| Compound | Method | Remark | Result |
|---|---|---|---|
| In0.1875Al0.125Ga0.6875As–GaAs heterointerface, pseudomorphic on Ge(110) | ML-HSE06+SOC | this method failed a lab check | electron barrier from the first layer into the second 0.02 eV |
| In0.4375Ga0.5625Sb–In0.25Al0.25Ga0.5As0.5Sb0.5 heterointerface, pseudomorphic on GaSb(001) | ML-HSE06+SOC | this method failed a lab check | hole barrier from the first layer into the second 0.43 eV |